Estimates for ideal, clean interfaces

## Pm-3m YbHg(100) on R-3m Bi2Te2S(0001)
ML-estimated r2SCAN+rVV10 results
remark: this method failed a lab check: work of separation
work of separation: 1.89 J/m²

## cubic Laves phase YNi$_2$(110)/α-Al(110) interface
ML-estimated r2SCAN+rVV10 results
work of separation: 3.98 J/m²

## cubic AlAs(100)/cubic CdS(100) interface
ML-estimated r2SCAN+rVV10 results
work of separation: 2.41 J/m²

## rhombohedral Sb(0001)/trigonal Li$_2$CeP$_2$(0001) interface
ML-estimated r2SCAN+rVV10 results
remark: this method failed a lab check: work of separation
work of separation: 0.4 J/m²

## monoclinic ZrTe$_3$(10$\bar{1}$)/orthorhombic Ca$_2$SiO$_4$(100) interface
ML-estimated r2SCAN+rVV10 results
remark: this method failed a lab check: work of separation
work of separation: 0.51 J/m²

## orthorhombic ZrGe$_2$(010)/rhombohedral CdCN$_2$(01$\bar{1}$2) interface
ML-estimated r2SCAN+rVV10 results
remark: this method failed a lab check: work of separation
work of separation: 1.4 J/m²

## trigonal Ta$_2$C(01$\bar{1}$1)/hexagonal Ru(10$\bar{1}$1) interface
ML-estimated r2SCAN+rVV10 results
work of separation: 5.07 J/m²

## cubic ZrIr$_3$(111)/Fe2P-type Pd$_2$Si(0001) interface
ML-estimated r2SCAN+rVV10 results
work of separation: 3.84 J/m²